Neural-network predictions for known or invented materials (not calculations).

crystal & space group & method & CBM effective mass [m_e] \\
\hline
In2MoO6 & Cmc21 & ML-r2SCAN meta-GGA & 1.33 \\
monoclinic MoRbCsS₄ & #11 & ML-r2SCAN+rVV10 & 1.73 \\